README: all listed values are machine-learned estimates of what the stated method would give and should not be cited as calculations or measurements. Some random noise has been added.

[surrogate HSE06 hybrid DFT] The trapping energy (energy released when the neutral cluster binds one more neutral interstitial) for a single Fe interstitial trapped by the dopant-decorated vacancy B3V in diamond cubic Si (Fd-3m) is 3.2 eV.
We report the surrogate HSE06 hybrid DFT sequential binding energy (energy with which the preformed neutral cluster holds one further neutral interstitial) for an extra Zn atom between lattice sites attached to the N2V complex in diamond-cubic Ge (Fd-3m, #227) as about 4.0 eV.
For a system consisting of substitutional tin on the germanium site neighboring substitutional gold on the germanium site in zinc-blende Si0.5Ge0.5 (#216, ordered arrangement of the alloy atoms), the surrogate HSE06 hybrid DFT binding energy (positive if they attract) (between neutral defects) is -0.20 eV.
In the case of one Pt atom in an interstitial position trapped by a vacancy whose nearest neighbours include one Zn in diamond-cubic germanium, the trapping energy (energy released when the neutral cluster binds one more neutral interstitial) from surrogate HSE06 hybrid DFT is about 3.59 eV.
Method: surrogate HSE06 hybrid DFT; property: binding energy (positive if they attract) (between neutral defects); structure: Ta_Ge–Zn_Ge in germanium; value: 0.6 eV.
Going by surrogate HSE06 hybrid DFT, the trapping energy (energy released when the neutral cluster binds one more neutral interstitial) for the Nb_i defect added to a complex of one vacancy and two N on adjoining lattice sites in Si should be about 2.34 eV.
In surrogate HSE06 hybrid DFT, the binding energy (positive if they attract) (between neutral defects) associated with Fe on Si's site next to Zr on Si's site in diamond cubic Si (Fd-3m) is 1.83 eV.
Within surrogate HSE06 hybrid DFT, the attachment energy (one extra neutral interstitial joining a neutral cluster, positive if bound) for the complex formed when the F interstitial joins the Al2V cluster in diamond-cubic Ge comes to 3.6 eV.
Evaluating the binding energy of the complex for neutral defects (energy cost of separating the pair) for a substitutional Cu impurity at the Si site neighboring a substitutional vanadium impurity at the Ge site in zinc blende Si0.5Ge0.5 (long-range-ordered alloy) with surrogate HSE06 hybrid DFT gives 1.86 eV.
Method: surrogate HSE06 hybrid DFT; property: neutral-interstitial binding energy; structure: a vacancy decorated with three Te on adjacent substitutional sites in diamond-cubic Ge (Fd-3m) after capturing a single H interstitial; value: about 1.6 eV.
In surrogate HSE06 hybrid DFT, the binding energy of the complex (energy cost of separating the pair) for neutral pair from neutral constituents associated with Al on Si's site next to interstitial Mo in diamond cubic Si (Fd-3m) is about 1.9 eV.
[surrogate HSE06 hybrid DFT] The binding energy of the complex (energy cost of separating the pair) for neutral defects for the (Bi_{Si} + Sb_{Si}) complex in Si-I is 0.30 eV.
The entry for the dopant-decorated vacancy Se3V in diamond cubic Si (Fd-3m) after capturing Hf at an interstitial site (remark: all defects neutral) records the surrogate HSE06 hybrid DFT interstitial trapping energy as 1.95 eV.
System: a zirconium interstitial next to a substitutional iron impurity in α-germanium; functional: surrogate HSE06 hybrid DFT; complex binding energy (isolated defects minus complex) for neutral pair from neutral constituents: about 2.3 eV.
